Predictions of a model fitted to DFT for materials that may not exist.

* Ba2Pd3NbTe12 (space group R-3m): ML-r2SCAN meta-GGA D(EF) 0.41 per eV per atom
* AlGe6Ho2 (space group Amm2, no. 38): ML-r2SCAN meta-GGA D(EF) 0.23 per eV per atom